Output of a DFT surrogate for materials that may not exist.

We ran ML-r²SCAN on Ba2Sr2InGaO8 [I4/mmm] and found that its estimated band gap is 0.07 eV. We ran ML-HSE06+D3 on AsBaFHg [P21/c] and found that its formation energy is -1.89 eV/atom. We ran ML-r²SCAN on GaPd3Sn2 [P6/mmm] and found that its formation energy is -0.44 eV/atom. We ran ML-r²SCAN on Al2Ge4Ra3 [P-62m] and found that its formation energy is -0.47 eV/atom. We ran an ML model of a dielectric-dependent hybrid + spin-orbit coupling on the junction between β-Al0.75In0.5Ga0.75O3 and β-Al0.25In0.25Ga1.5O3, strained to β-AlGaO3 (−201) (remark: this method failed a lab check) and found that its electron barrier from the first layer into the second is -0.04 eV. When CsHgHoSe3 [Cmcm] is calculated with ML-r2SCAN+rVV10, the mean electron effective mass is 0.266 m_e. When the BeTe(001)–ReB2 interface is calculated with ML-r²SCAN, the interface energy is 2.81 J/m². We ran ML-HSE06 + spin-orbit coupling on the junction between CdTe0.125Se0.875 and MgTe0.6875Se0.3125, strained to CdTe (001) (remark: this method failed a lab check) and found that its hole barrier from the first layer into the second is 0.28 eV. When In19.9La17.8Zn2.8O59.4 glass is calculated with ML-r2SCAN+rVV10 (remark: a learned potential made the glass), the density is 6.47 g/cm³. We ran ML-r2SCAN+rVV10 with HSE06 band edges on ML InSe supported on Ag(111) (remark: this method failed a lab check) and found that its electron barrier is 0.14 eV. We ran ML-r2SCAN+U on the (331) surface of Cs2MnF6 [Fm-3m] (from the bulk band edges) and found that its ionization energy is 8.39 eV. We ran ML-PBEsol + spin-orbit coupling on PdS2 [P-3m1] and found that its phonon-limited resistivity at 300 K is 34.0 μΩ cm. When Fe2In2Si3 [P4/nmm] is calculated with ML-r²SCAN, the estimated band gap is 0.00 eV. When a (110)-oriented surface of LaN [Fm-3m] (from the bulk band edges) is calculated with ML-r²SCAN, the ionization energy is 2.64 eV. When Y7U7Fe2Cl24 [I4] is calculated with ML-r2SCAN+rVV10, the mean electron effective mass is 6.5 m_e. We ran ML-r2SCAN+rVV10 on cubic PbTe(110)/MAX-phase V2GaC(0001) (remark: this method failed a lab check) and found that its work of separation is 2.57 J/m².